Machine-learning estimates, not calculations

- P6/mmm YB2(10-11) on P63/mmc V2GaC(0001): ML-r2SCAN+rVV10 ideal work of separation 3.73 J/m²
- CaSnO$_{3}$ (001) (Pnma)/AlP (110) (F-43m): ML-r2SCAN+rVV10 ideal work of separation 1.92 J/m²
- PtF$_{4}$ (100) (Fdd2)/Ga$_{2}$O$_{3}$ (100) (C2/m): ML-r2SCAN+rVV10 ideal work of separation 1 J/m²
- Pb(001) on TiAl-ended Ti3AlC(111) (antiperovskite structure): ML-r2SCAN+rVV10 (remark: this method has passed no lab check, and failed one on pairs that react) ideal work of separation 1.98 J/m²